Values estimated by a neural network for real and hypothetical materials.

ML-r²SCAN, quasi-harmonic to first order run on rhombohedral GaTa [R-3m] finished: mean linear thermal expansion at 300 K by r2SCAN = 8.8 10⁻⁶/K